Rough figures, taken from calculations and perturbed at random

Within approximate hybrid DFT (HSE06), antisite C on the Si sublattice adjacent to an Al substitutional on Si in β-SiC (remark: Al_Si(0) may not be converged) is found to have a binding energy (positive if they attract) (Al_Si(0) + C_Si(0) + h⁺ → Al_Si–C_Si(+1)) of 0.23 eV.

A missing Ga atom adjacent to a Be substitutional on Ga in beta-Ga$_2$O$_3$ (C2/m) was studied in approximate hybrid DFT (HSE06) (remark: Be_Ga–v_Ga(0) can rearrange into a lower defect; Be_Ga–v_Ga can rearrange into a lower defect; v_Ga can rearrange into a lower defect), where its binding energy (positive if they attract) (between neutral defects) equals 0.41 eV.

Within approximate hybrid DFT (HSE06), Zr$_{i}$ migration in BAs (F$\bar{4}$3m) (zinc-blende, charge state 0) is found to have a migration barrier (in all three dimensions) of 2.22 eV.

Interstitial F adjacent to a Mg substitutional on Ga in GaN was studied in approximate hybrid DFT (HSE06) (remark: Mg_Ga–F_i can rearrange into a lower defect; F_i can rearrange into a lower defect), where its binding energy (positive if they attract) (Fermi level at the valence band's top) equals 1.12 eV.